Estimates, from a fitted model

Columns: ML-estimated highest zone-centre phonon frequency [cm⁻¹]; ML-estimated atomic volume [Å³]; ML-estimated θ_D [kelvins]
Tm₀.₁Yb₀.₉V₂BiO₈: 940 13.6 360
Ca₂Cu₃O₁₀Sr₂W: 760 12.6 410
Fe0.28V1.72O3: 680 10.1 570
K2CsFe0.99V0.01F6 (Fm-3m): 530 17.8 270
YbSi4O: 550 16.7 420
Fe2MoO6: 850 11.0 520
Al₂AuLi: 380 15.3 330